Estimates, from a fitted model

For each compound: ML-estimated band-gap energy [eV]; ML-estimated thermal conductivity [W/(m K)]; ML-estimated formation enthalpy per atom [eV/atom]; ML-estimated Debye temperature [K]; ML-estimated linear thermal expansion coefficient [×10⁻⁶ K⁻¹]
CaAg₆O₄ (calcium silver oxide): 1.8 1.12 -0.74 197 13
CuGa₀.₉₈In₀.₀₂S₂ (copper gallium indium sulfide): 2.4 5.4 -0.74 349 8
BiMgClO₂: 3.7 2.07 -1.98 263 14
TaTeF: 1.0 5.6 -1.52 195 11
AuBi2S4Cl: 1.2 0.69 -0.35 171 15
AsH₆C₆NO₃: 3.3 2.05 -0.29 286 28
Sn₂SbS₁.₃₃Se₀.₆₇I₃: 1.6 0.460 -0.39 146 22
Hg₀.₉Sn₀.₁Cl (mercury tin chloride): 2.7 0.357 -0.71 118 43
SiBi0.4Sb0.6Te3 (R-3): 0.39 0.75 -0.18 173 15
In₀.₉Ga₀.₁As (indium gallium arsenide): 0.48 8.8 -0.30 248 5.5
Ba₂YTa₀.₉Sb₀.₁O₆: 4.4 3.30 -3.47 445 6.9
Ba₃Se₄ (barium selenide): 1.8 0.81 -1.98 181 16
SmClSe: 2.4 1.34 -2.36 229 15
Zn₀.₅₅Cd₂.₄₅As₂ (zinc cadmium arsenide): 0.33 1.60 -0.15 196 14
Sr3SeO2: 3.8 4.60 -2.83 324 14
Nb2Ag3NaTe12: 0.56 0.61 -0.33 160 19